compound & symmetry & functional & predicted E_g^dir [eV] \\
\hline
Co5ReRh2O16 & Cm & ML-hybrid DFT (HSE06) & 1.19 \\
KTi2FeGeO8 & Pnma, no. 62 & ML-hybrid DFT (HSE06) & 4.04 \\
GaP3N6 & Pna21 & ML-hybrid DFT (HSE06) & 5.15 \\
CsRh5Se8 & C2/m, no. 12 & ML-hybrid DFT (HSE06) & 0.91 \\